intermetallic MnAgZr₂ [P4/mmm] by ML-r2SCAN => elastic constant C11 153 GPa
Dy2Ta8CrPt [Fm-3m] by ML-r2SCAN => electronic DOS at the Fermi energy 0.98 per eV per atom